Estimates, from a fitted model

For each compound: ML-estimated point of fusion [K]; ML-estimated mean atomic volume [Å³]; ML-estimated θ_D [kelvins]
LaLi₃H₆ is 1017 9.73 565
CsSeOPO₄Cl is 697 19.32 210
InSr₂IN₂ is 1423 23.4 246
CuGe₂ is 744 16.94 321
AlGdS₃ is 1528 20.4 325
LaCd2In is 1140 25.6 188
TmRbCl₄ is 994 30.9 169
I₃OV is 632 30.7 133
TbCo24H14 is 1176 8.28 496
NbAg₅O₅ (C2/m, #12) is 1069 14.81 201
FeMg (Pm3̄m, #221) is 1207 16.07 396
KNi₃Bi₂S (C2/m, #12) is 956 21.2 171
LiLa₆SbS₃O₉ is 1812 17.61 334
AgSrF3 is 1103 16.02 267
Fe₀.₁Ru₀.₉O₂ is 1627 10.35 554
Al₃Te₂AgP₂ is 1449 24.2 266
terbium(III) telluride (Tb₂Te₃) is 1797 30.9 203
nitrogen trichloride (NCl₃) (P2₁2₁2₁, #19) is 189 25.2 157
Sn₀.₇₉₆₅Ge₀.₁₉₉₁Te is 884 30.9 183
NbO3 is 1620 13.20 440
GdK₃I₆ is 859 44.4 120
HoNb is 1793 23.6 203
LiSeGeN (Pnma, #62) is 1119 16.73 360
CdZrEuGe₂S₈ is 1319 23.3 259